Estimates from a network trained on simulations for possibly hypothetical materials (not simulated directly)

With ML-r²SCAN+rVV10, we obtain for orthorhombic CaTe<sub>2</sub>O<sub>5</sub> (Pbcn, orthorhombic) a predicted bandgap of 3.1 eV. Calculations on the Ge(111)/CuAlS<sub>2</sub>(110) interface with ML-r²SCAN+rVV10 with HSE06 band edges yield a band offset VBM(film) − VBM(substrate) of 1.6 eV. With ML-r²SCAN, we obtain for tetragonal AcFe<sub>2</sub>Ge<sub>2</sub> (I4/mmm, tetragonal) a predicted bandgap of 0.0 eV. With ML-r²SCAN, we obtain for orthorhombic MgLaCuSe<sub>3</sub> (Pnma, orthorhombic) a heat of formation of -1.5 eV atom⁻¹.